Machine-learning estimates, not calculations

Pmmm potassium aurate (010) on F4̄3m gallium arsenide (110) | ML-estimated r2SCAN+rVV10 | work of separation 0.25 J/m²
P6̄m2 tungsten mononitride (0001) on Cmcm BaPd(010) | ML-estimated r2SCAN+rVV10 | work of separation 2.9 J/m²
Pm3̄m tetrairon nitride (111) on P6₃/mmc holmium(0001) | ML-estimated r2SCAN+rVV10 | work of separation 3.67 J/m²
Pmn2₁ tantalum iridium telluride (001) on P6₃mc zinc sulfide (0001)A | ML-estimated r2SCAN+rVV10 (remark: this method failed a lab check: work of separation) | work of separation 0.3 J/m²
P2₁/m Nb₂Se₃(101̄) on Cc gallium(III) selenide (010) | ML-estimated r2SCAN+rVV10 (remark: this method failed a lab check: work of separation) | work of separation 0.3 J/m²
P6₃/mmc Pm(0001) on Cmcm niobium monoboride (010) | ML-estimated r2SCAN+rVV10 | work of separation 3.32 J/m²
Fm-3m HoN(100) on Cmcm CaSO4(010) | ML-estimated r2SCAN+rVV10 | work of separation 0.65 J/m²
Ba(110) on Al2SiO5(001) (andalusite structure) | ML-estimated r2SCAN+rVV10 (remark: this method failed a lab check: a work of adhesion's change between two substrates) | work of separation 1.43 J/m²
R3̄c titanium(III) oxide (0001) on I4/mcm Zr₂Ni(110) | ML-estimated r2SCAN+rVV10 | work of separation 3.79 J/m²
Pm3̄m LaZn(110) on P2₁/m zirconium triselenide (001) | ML-estimated r2SCAN+rVV10 (remark: this method failed a lab check: work of separation) | work of separation 2.03 J/m²
Pm3̄n tungsten(111) on Pbcn dimolybdenum carbide (101) | ML-estimated r2SCAN+rVV10 | work of separation 6.11 J/m²
Pm-3m TaIr3(110) on P63/mmc MnAs(10-10) | ML-estimated r2SCAN+rVV10 | work of separation 3.75 J/m²